Crystal, Space group, System, Method, Result
triclinic Mn3Ti6O16, #1, -, ML-r2SCAN+U+rVV10, largest local moment 3.9 μ_B
monoclinic Ca2Ge2S2BrCl, #4, -, ML-r2SCAN+rVV10 and r2SCAN, position of the strongest infrared absorption band 206 cm⁻¹
Ba4Zr3MnO12, Pm, -, ML-r²SCAN, estimated E_g (with SOC) 2.1 eV
tetragonal Sr4ZnS11, #118, at 300 K, ML-r2SCAN+rVV10, 4ph percentage of the scattering rate of heat-carrying modes 12